ML-r2SCANh gives BiSc2GaO6 in R3 a predicted band-gap energy of 4.19 eV.